Calculated results with some random noise added

At the approximate HSE06 level, the $\mathrm{N_{O}}$-$\mathrm{Va_{O}}$ associate in monoclinic HfO$_2$ (P2$_1$/c) shows an association energy (isolated defects minus complex) for neutral defects of 2.84 eV.